# Estimates from a network trained on simulations for real and hypothetical materials

Calculations on Fe40Co37Hf11P12 metallic glass with ML-r²SCAN (remark: a learned potential made the glass; the modulus is about 15% above a fully relaxed glass's) yield an E of 149 GPa.